# Learned estimates of DFT results for known or invented materials

Au1 C1 Sc2 (space group P6₃/mmc, No. 194), (101̄2) facet by ML-GGA-PBEsol => surface energy 1.42 J/m^2
Ga1 Nb1 O8 Ti2 (space group Pc, No. 7), (011) facet by ML-r²SCAN => surface energy 1.13 J/m^2
La5 Sc4 Si4 (space group I4/m, No. 87), (130) facet by ML-r²SCAN => surface energy 1.06 J/m^2
MgI₂ (magnesium iodide) (space group P3̄m1, No. 164), (101̄1) facet by ML-r²SCAN+rVV10 => surface energy 0.23 J/m^2